A fitted model's guesses for possibly hypothetical materials (not simulated directly):

[ML-DD-RSH-CAM] Ca4In2O9 (space group P-3c1), O vacancy (remark: further charges may be stable): transition level above valence band (+1/0) = 2.38 eV
[ML-HSE06] GdScO3 (space group Pnma), O vacancy (remark: further charges may be stable): transition level above valence band (+1/0) = 4.06 eV
[ML-r2SCAN with HSE06 band edges] LiSi2N3 (space group Cmc21, #36), C atom occupying a N lattice site (remark: further charges may be stable): transition level above valence band (+1/0) = 0.42 eV
[ML-HSE06] bismuth oxide (Bi2O3) (space group Pccn, #56), Fe atom occupying a Bi lattice site (remark: further charges may be stable): transition level above valence band (+1/0) = 0.68 eV
[ML-r2SCAN with HSE06 band edges] calcium bismuth hafnium oxide CaBi2HfO6 (space group R3, #146), Nb atom occupying a Hf lattice site (remark: further charges may be stable): transition level above valence band (+1/0) = 3.13 eV
[ML-r2SCAN with HSE06 band edges] Fe2O9S2 (space group Cmce, #64), N atom occupying an O lattice site (remark: further charges may be stable): transition level above valence band (+1/0) = 0.91 eV
[ML-HSE06] Tm2OSeF2 (space group R-3m, #166), O monovacancy (remark: further charges may be stable; 4f levels left out): transition level above valence band (+1/0) = 2.73 eV
[ML-r2SCAN with HSE06 band edges] YNiBi intermetallic (space group F-43m, #216), Bi monovacancy (remark: further charges may be stable): transition level above valence band (+1/0) = 0.16 eV
[ML-DD-RSH-CAM] calcium tin phosphide Ca3Sn2P4 (space group P21/c, #14), P monovacancy (remark: further charges may be stable): transition level above valence band (+1/0) = 1.34 eV
[ML-HSE06] magnesium dysprosium copper telluride MgDyCuTe3 (space group Cmcm, #63), Dy antisite on the Cu site (remark: further charges may be stable; 4f levels left out): transition level above valence band (+1/0) = 1.15 eV
[ML-r2SCAN with HSE06 band edges] HgMnSe4C4N4 (space group I-4, #82), N self-interstitial (remark: further charges may be stable): transition level above valence band (+1/0) = 0.72 eV
[ML-r2SCAN with HSE06 band edges] Y2BaGe2O7F2 (space group P-1, #2), Cl atom occupying an O lattice site (remark: further charges may be stable): transition level above valence band (+1/0) = 4.15 eV
[ML-HSE06] SnSr2GeN4 (space group Pmn21, #31), N monovacancy (remark: further charges may be stable): transition level above valence band (+1/0) = 1.76 eV
[ML-DD-RSH-CAM] K2SnSe6O21 (space group P-3), O vacancy (remark: further charges may be stable): transition level above valence band (+1/0) = 2.90 eV
[ML-HSE06] In7GeIrO8 (space group F-43m, #216), N atom occupying an O lattice site (remark: further charges may be stable): transition level above valence band (+1/0) = 0.29 eV
[ML-DD-RSH-CAM] barium trisulfide (BaS3) (space group P-421m, #113), I atom occupying a S lattice site (remark: further charges may be stable): transition level above valence band (+1/0) = 1.16 eV